Surrogate-model predictions

Task: estimate the ML-estimated r²SCAN+rVV10 result for cubic BaF₂(110) on top of tetragonal CdZnTe₂(112) [zincblende (110)].
Answer: work of separation (WoS) 0.57 J/m2

Task: estimate the ML-estimated r²SCAN+rVV10 result for rhombohedral Ba₃Nb₂O₈(0001) on top of hexagonal K₃Sb(0001).
Answer: work of separation (WoS) 0.92 J/m2

Task: estimate the ML-estimated r²SCAN+rVV10 result for cubic Co₂MnSi(110) on top of tetragonal Ta₃B₂(100).
Answer: work of separation (WoS) 4.26 J/m2

Task: estimate the ML-estimated r²SCAN+rVV10 result for P63/mmc La(0001) on Pnma Ca2Sn(100) (remark: this method failed a lab check: work of separation).
Answer: work of separation (WoS) 1.2 J/m2

Task: estimate the ML-estimated r²SCAN+rVV10 result for P3121 IrGe4(10-11) on Fm-3m PbF2(110) (remark: this method failed a lab check: work of separation).
Answer: work of separation (WoS) 0.44 J/m2

Task: estimate the ML-estimated r²SCAN+rVV10 result for anti-Ruddlesden–Popper Ca₄Bi₂O(001) on top of tetragonal K₂PdCl₄(001).
Answer: work of separation (WoS) 0.63 J/m2

Q: What does ML-estimated r²SCAN+rVV10 give for Pnma SrSnO3(001) on Pnma Sb2S3(100)?
A: The work of separation (WoS) is 0.63 J/m2.

Task: estimate the ML-estimated r²SCAN+rVV10 result for tetragonal Nb₄O₅(201) on top of hexagonal Li₃As(0001) (remark: this method failed a lab check: work of separation).
Answer: work of separation (WoS) 1.01 J/m2